Machine-learning estimates, not calculations

P-3m1 Ag2F(01-11) on Pnma NiGe(001); surrogate r2SCAN+rVV10; separation work: 1.63 J/m²
I4/mcm Co2B(101) on Im-3m Ta(110); surrogate r2SCAN+rVV10; separation work: 5.05 J/m²
Sc2Te3(001)/orthorhombic SrZrO3(001); surrogate r2SCAN+rVV10; separation work: 1.42 J/m²
Hf3AlN(021)/ThIr5(10-10); surrogate r2SCAN+rVV10; separation work: 5.57 J/m²
Cd(0001)/W2C(111) interface; surrogate r2SCAN+rVV10 (remark: this method has passed no lab check, and failed one on pairs that react); ideal work of separation (W_sep): 2.24 J/m²
Ca3SiO(110)/trigonal Pr2O3(0001); surrogate r2SCAN+rVV10; separation work: 0.96 J/m²
MgTe2(100)/Ba4Sb2O(101); surrogate r2SCAN+rVV10; separation work: 0.76 J/m²
P63/mmc Tl(10-11) on P63/mmc Ti(0001); surrogate r2SCAN+rVV10; separation work: 2.17 J/m²
Au(001)/Sr-ended SrHfO3(101) interface; surrogate r2SCAN+rVV10 (remark: this method failed a lab check: a work of adhesion's change between two substrates); ideal work of separation (W_sep): 0.95 J/m²
TiAlN2(110) [rock salt (100)]/FeNi(101); surrogate r2SCAN+rVV10; separation work: 2.65 J/m²
Pm-3m NiAl(110) on P63mc MoN(11-20); surrogate r2SCAN+rVV10; separation work: 2.91 J/m²
ZrTe(10-10)/LaScO3(001); surrogate r2SCAN+rVV10 (remark: this method failed a lab check: work of separation); separation work: 0.47 J/m²
Cu3Au(111)/NbC(001) interface; surrogate r2SCAN+rVV10 (remark: this method has passed no lab check, and failed one on pairs that react); ideal work of separation (W_sep): 2.14 J/m²
P6/mmm YSi2(11-20) on Fm-3m CaF2(110); surrogate r2SCAN+rVV10 (remark: this method failed a lab check: work of separation); separation work: 0.74 J/m²
Ti2GaN(0001)/AgInTe2(110); surrogate r2SCAN+rVV10 (remark: this method failed a lab check: work of separation); separation work: 2.54 J/m²
Rh(111)/Ti2N(101) interface; surrogate r2SCAN+rVV10 (remark: this method has passed no lab check, and failed one on pairs that react); ideal work of separation (W_sep): 4.39 J/m²